Crystal & Theory & Remark & DC dielectric constant \\
\hline
amorphous 71.2SnO$_2$-13Na$_2$O-15.8TeO$_2$ (mol%) & ML-r2SCAN & a learned potential made the glass & 13.4 \\